ML-r²SCAN gives Li8VSi3AgW4 [Pmmm] a plasma frequency ωp of 3.6 eV.

ML-r²SCAN gives In2ThTe3S2O15 [C2/c] a hole eff. mass of 9 m0.